Values estimated by a neural network for real and hypothetical materials

We ran ML-r²SCAN+rVV10 and r²SCAN on AgInMgTe₃ (space group Cm, no. 8) and found that its highest shear-mode piezoelectric charge coefficient is 7.2 pC/N.
When Nb2Ru3Si2 (space group R3m) is calculated with ML-r²SCAN, the highest shear-mode piezoelectric charge coefficient is 5.9 pC/N.
We ran ML-r²SCAN on Cu2PbSnS4 (space group I-42m) and found that its highest shear-mode piezoelectric charge coefficient is 51 pC/N.
When Ag₃OS₃V (space group Cmc2₁, no. 36) is calculated with ML-r²SCAN, the highest shear-mode piezoelectric charge coefficient is 26.4 pC/N.
We ran ML-r²SCAN+rVV10 and r²SCAN on AgAlSeTe (space group Cc, no. 9) and found that its highest shear-mode piezoelectric charge coefficient is 9.8 pC/N.
When Mg₂SSe (space group Cm, no. 8) is calculated with ML-r²SCAN+rVV10 and r²SCAN, the highest shear-mode piezoelectric charge coefficient is 12.2 pC/N.
We ran ML-r²SCAN+rVV10 and r²SCAN on AgInSe₄Si (space group I-4, no. 82) and found that its highest shear-mode piezoelectric charge coefficient is 12.7 pC/N.
When AsCaSbSr₂ (space group Cmc2₁, no. 36) is calculated with ML-r²SCAN+rVV10 and r²SCAN, the highest shear-mode piezoelectric charge coefficient is 7.9 pC/N.
We ran ML-r²SCAN on As₄BeHgSi₂ (space group I-4, no. 82) and found that its highest shear-mode piezoelectric charge coefficient is 2.88 pC/N.
We ran ML-r²SCAN on K2CdSn2S6 (space group Cc) and found that its highest shear-mode piezoelectric charge coefficient is 21.8 pC/N.
We ran ML-r²SCAN on BaF₄Zn (space group Cmc2₁, no. 36) and found that its highest shear-mode piezoelectric charge coefficient is 22.5 pC/N.
When SSe₃Zn₄ (space group R3m, no. 160) is calculated with ML-r²SCAN+rVV10 and r²SCAN, the highest shear-mode piezoelectric charge coefficient is 0.81 pC/N.
When Li₃PS₄ (space group I-42m, no. 121) is calculated with ML-r²SCAN, the highest shear-mode piezoelectric charge coefficient is 17.3 pC/N.
When As₂LaO₈Sc (space group I-4m2, no. 119) is calculated with ML-r²SCAN, the highest shear-mode piezoelectric charge coefficient is 8.9 pC/N.
When half-Heusler RhSbZr is calculated with ML-r²SCAN+rVV10 and r²SCAN, the highest shear-mode piezoelectric charge coefficient is 3.5 pC/N.
We ran ML-r²SCAN on FeNiSn₂Ta₂ (space group I-42d, no. 122) and found that its highest shear-mode piezoelectric charge coefficient is 16.6 pC/N.
When AgInSe₄Sn (space group I-4, no. 82) is calculated with ML-r²SCAN+rVV10 and r²SCAN, the highest shear-mode piezoelectric charge coefficient is 15.2 pC/N.
When BeLiPS₄ (space group I-4, no. 82) is calculated with ML-r²SCAN, the highest shear-mode piezoelectric charge coefficient is 8.8 pC/N.
When Se₃Sr (space group P-42₁m, no. 113) is calculated with ML-r²SCAN+rVV10 and r²SCAN, the highest shear-mode piezoelectric charge coefficient is 12.7 pC/N.
We ran ML-r²SCAN on KCaV3O9 (space group P-6c2) and found that its highest shear-mode piezoelectric charge coefficient is 3.9 pC/N.
We ran ML-r²SCAN on Nd₃P₃S₆Se₃Si₂ (space group C2, no. 5) and found that its highest shear-mode piezoelectric charge coefficient is 14.4 pC/N.
When Ho2SbP4PdO16 (space group Cm) is calculated with ML-r²SCAN, the highest shear-mode piezoelectric charge coefficient is 10.3 pC/N.
When Cd₂K₂O₈PV (space group Pna2₁, no. 33) is calculated with ML-r²SCAN, the highest shear-mode piezoelectric charge coefficient is 15.9 pC/N.
We ran ML-r²SCAN+rVV10 and r²SCAN on CdMg₄Te₅ (space group P3m1, no. 156) and found that its highest shear-mode piezoelectric charge coefficient is 11.5 pC/N.
When Au₂SeSiTe₂ (space group Cmc2₁, no. 36) is calculated with ML-r²SCAN, the highest shear-mode piezoelectric charge coefficient is 11.9 pC/N.
We ran ML-r²SCAN+rVV10 and r²SCAN on BCu₂F₂H₄NO₃ (space group R3, no. 146) and found that its highest shear-mode piezoelectric charge coefficient is 11.8 pC/N.
We ran ML-r²SCAN on Mo₂O₈Si (space group Pmn2₁, no. 31) and found that its highest shear-mode piezoelectric charge coefficient is 13.4 pC/N.
When C₄CaMg₃O₁₂ (space group R32, no. 155) is calculated with ML-r²SCAN, the highest shear-mode piezoelectric charge coefficient is 12.3 pC/N.
When Mg₃Se₄Sn (space group I-42m, no. 121) is calculated with ML-r²SCAN+rVV10 and r²SCAN, the highest shear-mode piezoelectric charge coefficient is 30.6 pC/N.
When AsMgSbSr₂ (space group Cmc2₁, no. 36) is calculated with ML-r²SCAN+rVV10 and r²SCAN, the highest shear-mode piezoelectric charge coefficient is 17.0 pC/N.
We ran ML-r²SCAN+rVV10 and r²SCAN on BeIn2Te4 (space group I-4) and found that its highest shear-mode piezoelectric charge coefficient is 5.8 pC/N.
We ran ML-r²SCAN+rVV10 and r²SCAN on In₅Sb₃Te₃ (space group Pmm2, no. 25) and found that its highest shear-mode piezoelectric charge coefficient is 7.7 pC/N.